Q: What does ML-HSE06 give for the (001) surface of tetragonal O4 Zn2 Zr1 (P4322) (from the bulk band edges)?
A: The electron affinity is 2.57 eV.

Task: estimate the ML-r2SCAN+U result for the (100) surface of monoclinic Al1 Nb1 O4 (C2/m) (from the bulk band edges).
Answer: electron affinity 5.11 eV

Task: estimate the ML-r2SCAN+U result for the (100) surface of cubic F18 Fe3 K1 Mn2 Rb2 (Fm-3m) (from the bulk band edges).
Answer: electron affinity 5.40 eV

Task: estimate the ML-HSE06 result for the (111) surface of cubic Bi1 Gd1 O6 Sr2 (Fm-3m) (from the bulk band edges).
Answer: electron affinity 1.59 eV

Task: estimate the ML-HSE06 result for the (211) surface of monoclinic Ac4 Ag3 Ga1 Li2 O10 (P21/c) (from the bulk band edges).
Answer: electron affinity 1.77 eV

Task: estimate the ML-HSE06 result for the (001) surface of orthorhombic Cu2 Ni1 O3 (Cmmm) (from the bulk band edges).
Answer: electron affinity 2.49 eV

Task: estimate the ML-HSE06 result for the (211) surface of tetragonal La2 Nb1 O5 (I4/m) (from the bulk band edges).
Answer: electron affinity 3.42 eV

Task: estimate the ML-HSE06 result for the (10-10) surface of MgCoCrF6 (P-31c) (from the bulk band edges).
Answer: electron affinity 2.60 eV

Task: estimate the ML-HSE06 result for the (110) surface of NaInTe2 (I4/mcm) (from the bulk band edges).
Answer: electron affinity 3.18 eV

Task: estimate the ML-HSE06 result for the (110) surface of Zn2Ti3Se2S6 (P4332) (from the bulk band edges).
Answer: electron affinity 5.33 eV

Q: What does ML-HSE06 give for the (01-18) surface of B2SbP (R3m) (from the bulk band edges)?
A: The electron affinity is 3.59 eV.

Task: estimate the ML-r²SCAN result for the (111) surface of NdNiSb (F-43m) (from the bulk band edges) (remark: 4f levels left out).
Answer: electron affinity 3.22 eV